the Nb$_{0.8}$Zn$_{0.2}$O$_{1.6}$N$_{0.4}$/SiGe interface was studied in ML-r2SCAN with hybrid band edges (remark: a learned potential made the glass; this method failed a lab check), where its conduction band discontinuity (Nb$_{0.8}$Zn$_{0.2}$O$_{1.6}$N$_{0.4}$ minus SiGe) equals 0.32 eV.
Within ML-r2SCAN+rVV10, the interface between sodium(110) and corundum-structured alumina(01−12) (remark: this method failed a lab check) is found to have a work of separation of 0.76 J/m².